Machine-learning estimates (not simulated directly).

Calculations on Li₂BaTa₂O₇ (lithium barium tantalum oxide) [No. 139] with ML-hybrid DFT (HSE06) yield a high-frequency dielectric constant of 4.11.
Calculations on cubic IrP₃(100) with a tetragonal HfO₂(001) overlayer with ML-r²SCAN+rVV10 with HSE06 band edges yield a VBM of the film relative to the substrate of -4.49 eV.